Estimates for ideal, clean interfaces

Formula  Theory  Remark  Interfacial work of separation [J/m²]
I-4 Zr3Te(101) on I4/mmm In(101)  ML-estimated r²SCAN+rVV10  -  2.03
Fm3̄m thorium monoselenide (100)/Fddd titanium digermanide (010) interface  ML-estimated r²SCAN+rVV10  -  1.51
F-43m HoNiSb(110) on I-42d CuGaS2(110)  ML-estimated r²SCAN+rVV10  -  1.32
Pm3̄m NbRh₃ (110)/Pm3̄m lead titanate (100) interface  ML-estimated r²SCAN+rVV10  this method failed a lab check: work of separation  2.51
C2/m niobium diarsenide (201̄)/P6₃/mmc titanium (0001) interface  ML-estimated r²SCAN+rVV10  -  3.98
Ru(0001) on S-ended Ti2SC(0001) (211 MAX structure)  ML-estimated r²SCAN+rVV10  this method has passed no lab check, and failed one on pairs that react  2.49
Fd-3m ZrW2(110) on P-3m1 MgBe2N2(0001)  ML-estimated r²SCAN+rVV10  this method failed a lab check: work of separation  1.95
C2/m manganese phosphorus trisulfide (001)/4H silicon carbide (0001)A interface  ML-estimated r²SCAN+rVV10  -  1.58
Pm3̄n trimolybdenum silicide (100)/Pm3̄n trivanadium silicide (110) interface  ML-estimated r²SCAN+rVV10  -  5.4
Pnma dicobalt silicide (101)/Cmcm hafnium digermanide (021) interface  ML-estimated r²SCAN+rVV10  -  3.35
P3121 IrGe4(10-11) on P63/mmc La(0001)  ML-estimated r²SCAN+rVV10  -  2.79
Fm3̄m gold (110)/P6₃/mmc carbon (0001) interface  ML-estimated r²SCAN+rVV10  -  0.51
R32 nickel subsulfide (101̄1)/I4̄3m tetracalcium trialuminate (100) interface  ML-estimated r²SCAN+rVV10  this method failed a lab check: work of separation  0.57
hafnium (0001)/YLF (112) interface  ML-estimated r²SCAN+rVV10  this method failed a lab check: a work of adhesion's change between two substrates  0.88
Cmcm CrB(111) on P-6m2 WC(10-10)  ML-estimated r²SCAN+rVV10  -  4.54
P6₃/mmc nickel antimonide (101̄1)/P3̄m1 CaCd₂Sb₂ (101̄1) interface  ML-estimated r²SCAN+rVV10  this method failed a lab check: work of separation  1.26
P4/mmm titanium aluminide (101)/Pm3̄m SrMg (110) interface  ML-estimated r²SCAN+rVV10  -  1.83
P4/mmm TaRu(101) on C2/m TaSb2(001)  ML-estimated r²SCAN+rVV10  -  3.76
Fd-3m Ca2Ta2O7(100) on Pnma SrCO3(101)  ML-estimated r²SCAN+rVV10  -  0.83
I4/mmm Y₂BiO₂ (101)/R3̄m yttrium oxyfluoride (011̄2) interface  ML-estimated r²SCAN+rVV10  this method failed a lab check: work of separation  1.23
Pnma Ir₂Si (001)/Fm3̄m calcium (111) interface  ML-estimated r²SCAN+rVV10  -  3.13
R3̄m HgIn (011̄2)/R3̄ barium hexafluorostannate (011̄2) interface  ML-estimated r²SCAN+rVV10  this method failed a lab check: work of separation  0.45
Fm3̄m strontium selenide (100)/F4̄3m aluminum antimonide (110) interface  ML-estimated r²SCAN+rVV10  -  0.34
Pnnm chromium tetraboride (001)/I4/mmm Ca₄As₂O (101) interface  ML-estimated r²SCAN+rVV10  this method failed a lab check: work of separation  1.8